Neural-network predictions.

Calculations on In0.3125Al0.6875P/MgS0.0625Se0.9375 on In0.3125Al0.6875P(001) with ML-HSE06+SOC (remark: this method failed a lab check) yield a valence band offset ΔEv (positive if lower in the second layer) of 0.95 eV.
With ML-HSE06+SOC, we obtain for the AlGaSb (Al content 87.5%)/In0.625Al0.375As0.75P0.25 heterojunction on InAs(001) (remark: this method failed a lab check) a valence band offset ΔEv (positive if lower in the second layer) of 0.42 eV.
Calculations on the InGaAs (In content 87.5%)/In0.125Al0.8125Ga0.0625As heterojunction on InP(001) with ML-HSE06+SOC (remark: this method failed a lab check) yield a valence band offset ΔEv (positive if lower in the second layer) of 0.41 eV.
With ML-HSE06+SOC, we obtain for In0.375Al0.4375Ga0.1875As0.3125Sb0.6875/Al0.4375Ga0.5625Sb on GaSb(001) (remark: this method failed a lab check) a valence band offset ΔEv (positive if lower in the second layer) of -0.13 eV.
Calculations on the ZnCdSe (Zn content 37.5%)/CdS heterojunction on InP(001) with ML-HSE06+SOC (remark: this method failed a lab check) yield a valence band offset ΔEv (positive if lower in the second layer) of 0.58 eV.
With ML-HSE06+SOC, we obtain for ZnSe/Al0.5Ga0.5As0.4375P0.5625 on GaAs(001) (remark: this method failed a lab check) a valence band offset ΔEv (positive if lower in the second layer) of -0.49 eV.
Calculations on the ZnO/AlGaN (Al content 37.5%) heterojunction on Al0.625Ga0.375N(0001) with ML-HSE06+SOC (remark: this method failed a lab check) yield a valence band offset ΔEv (positive if lower in the second layer) of 0.41 eV.
Calculations on the AlAsSb (Sb content 81.25%)/AlGaSb (Al content 50%) heterojunction on Al0.8125Ga0.1875Sb(001) with ML-HSE06+SOC (remark: this method failed a lab check) yield a valence band offset ΔEv (positive if lower in the second layer) of -0.27 eV.
With ML-HSE06+SOC, we obtain for the InGaAs (In content 68.75%)/InAlAs (In content 25%) heterojunction on GaSb(001) (remark: this method failed a lab check) a valence band offset ΔEv (positive if lower in the second layer) of 0.22 eV.
With ML-HSE06+SOC, we obtain for the InGaN (In content 12.5%)/MgZnO (Mg content 18.75%) heterojunction on GaN(10−10) (remark: this method failed a lab check) a valence band offset ΔEv (positive if lower in the second layer) of 0.21 eV.
With ML-HSE06+SOC, we obtain for the AlSb/In0.8125Al0.1875As0.3125Sb0.6875 heterojunction on GaSb(110) (remark: this method failed a lab check) a valence band offset ΔEv (positive if lower in the second layer) of -0.36 eV.
Calculations on the GaP/InGaP (In content 6.25%) heterojunction on GaAs(001) with ML-HSE06+SOC (remark: this method failed a lab check) yield a valence band offset ΔEv (positive if lower in the second layer) of 0.02 eV.